Estimates, from a fitted model

Columns: ML-estimated band gap [eV]; ML-estimated thermal expansion coefficient [10⁻⁶/K]
CsNaO6P2: 7.0, 24.5
O8SeSrV2: 2.4, 12.9
CdLi2P2Sr: 1.8, 15.6
La5P11Zn9: 0.47, 12.0
HfO1.91Se0.09: 5.0, 6.5
CeKTe0.6Se3.4: 1.5, 21.5
Co2Ga4NaSe10Y: 1.7, 10.9
B6GeLi: 2.3, 6.7